Machine-learning estimates, not calculations

ML-estimated r2SCAN+rVV10 gives F-43m BeTe(110) on P63/mmc YSF(10-10) a separation work of 0.73 J m-2.
ML-estimated r2SCAN+rVV10 gives tetragonal Dy<sub>2</sub>O<sub>2</sub>Te(102) on trigonal Ho<sub>2</sub>O<sub>2</sub>Se(01-11) a separation work of 0.89 J m-2.
ML-estimated r2SCAN+rVV10 predicts that P63/mmc PtSn(10-10) on Fm-3m LaS(100) has a separation work of 1.57 J m-2.
ML-estimated r2SCAN+rVV10 predicts that tetragonal Ta<sub>2</sub>B(101) on delafossite PtCoO<sub>2</sub>(0001) has a separation work of 6.51 J m-2.
ML-estimated r2SCAN+rVV10 gives rhombohedral Th<sub>3</sub>N<sub>4</sub>(0001) on tetragonal Bi<sub>2</sub>O<sub>2</sub>Se(101) a separation work of 1 J m-2.
ML-estimated r2SCAN+rVV10 predicts that Im-3m Ta(110) on Pm-3m LiTl(100) has a separation work of 2.32 J m-2.
ML-estimated r2SCAN+rVV10 predicts that Fm-3m PrH2(111) on Fm-3m Ca(111) has a separation work of 1.24 J m-2.
ML-estimated r2SCAN+rVV10 predicts that orthorhombic Ag<sub>3</sub>Sn(001) on marcasite-type CuSe<sub>2</sub>(101) has a separation work of 0.89 J m-2.
ML-estimated r2SCAN+rVV10 gives fcc Pd(100) on hexagonal Be(10-10) a separation work of 4.74 J m-2.
ML-estimated r2SCAN+rVV10 gives I-42d AgAlSe2(101) on P4/mmm K2PtCl4(100) a separation work of 0.23 J m-2.
ML-estimated r2SCAN+rVV10 gives fcc Rh(110) on A15 Nb<sub>3</sub>Te(111) a separation work of 5.73 J m-2.
ML-estimated r2SCAN+rVV10 gives rhombohedral LiPb(01-12) on tetragonal MnPd(110) a separation work of 1.94 J m-2.
ML-estimated r2SCAN+rVV10 predicts that orthorhombic Pt<sub>3</sub>Ge<sub>2</sub>(101) on orthorhombic Nb<sub>3</sub>B<sub>4</sub>(001) has a separation work of 4.05 J m-2.
ML-estimated r2SCAN+rVV10 predicts that bcc W(100) on body-centered tetragonal In(110) has a separation work of 3.53 J m-2.
ML-estimated r2SCAN+rVV10 gives orthorhombic Co<sub>2</sub>Si(101) on tetragonal FePt(100) a separation work of 4.81 J m-2.
ML-estimated r2SCAN+rVV10 predicts that tetragonal SrGa<sub>4</sub>(112) on tetragonal HfSiS(001) has a separation work of 0.54 J m-2.
ML-estimated r2SCAN+rVV10 predicts that hexagonal WB<sub>2</sub>(0001) on trigonal SrMg<sub>2</sub>As<sub>2</sub>(10-11) (remark: this method failed a lab check: work of separation) has a separation work of 1.76 J m-2.
ML-estimated r2SCAN+rVV10 predicts that monoclinic ZnWO<sub>4</sub>(110) on tetragonal SrWO<sub>4</sub>(101) has a separation work of 0.66 J m-2.
ML-estimated r2SCAN+rVV10 predicts that Fm-3m Ac(111) on P63/mmc Zr(0001) has a separation work of 2.3 J m-2.
ML-estimated r2SCAN+rVV10 gives I4/mcm Hf2Ge(112) on P63mc AlN(0001)B (remark: this method failed a lab check: work of separation) a separation work of 2.76 J m-2.
ML-estimated r2SCAN+rVV10 predicts that tetragonal Nb<sub>5</sub>Si<sub>3</sub>(110) on monoclinic MoO<sub>2</sub>(100) has a separation work of 2.88 J m-2.
ML-estimated r2SCAN+rVV10 gives monoclinic CuAl(001) on hexagonal Sc<sub>5</sub>Si<sub>3</sub>(10-10) a separation work of 3.13 J m-2.
ML-estimated r2SCAN+rVV10 predicts that tetragonal CaHCl(001) on monoclinic ZnAs<sub>2</sub>(100) has a separation work of 0.29 J m-2.
ML-estimated r2SCAN+rVV10 gives cubic Nb<sub>3</sub>Al<sub>2</sub>C(100) on fcc Pd(111) a separation work of 4.48 J m-2.
ML-estimated r2SCAN+rVV10 gives rhombohedral KNdS<sub>2</sub>(10-14) on cubic MgSe<sub>2</sub>(110) a separation work of 0.6 J m-2.
ML-estimated r2SCAN+rVV10 predicts that orthorhombic BaSiO<sub>3</sub>(001) on orthorhombic LaOS(110) has a separation work of 0.67 J m-2.
ML-estimated r2SCAN+rVV10 gives cubic ZnS (110) on top of LiCoO2 (10-14) a separation work of 0.61 J m-2.
ML-estimated r2SCAN+rVV10 predicts that cubic CsAu(110) on monoclinic ScNbO<sub>4</sub>(110) has a separation work of 0.49 J m-2.
ML-estimated r2SCAN+rVV10 predicts that Pm-3m Ti3AlN(110) on P6422 TaSi2(0001) has a separation work of 4.51 J m-2.
ML-estimated r2SCAN+rVV10 predicts that wurtz-stannite Cu<sub>2</sub>ZnSiS<sub>4</sub>(010) on trigonal MgCl<sub>2</sub>(0001) has a separation work of 0.23 J m-2.
ML-estimated r2SCAN+rVV10 predicts that L12 NbRh<sub>3</sub>(100) on tetragonal WSi<sub>2</sub>(110) has a separation work of 5.03 J m-2.
ML-estimated r2SCAN+rVV10 predicts that half-Heusler YPtSb(110) on triclinic Te<sub>3</sub>SeO<sub>8</sub>(001) has a separation work of 0.86 J m-2.